ML-r2SCAN predicts that Gd2(CN2)3 (C2/m) has a lattice contribution to the static dielectric constant of 7.0.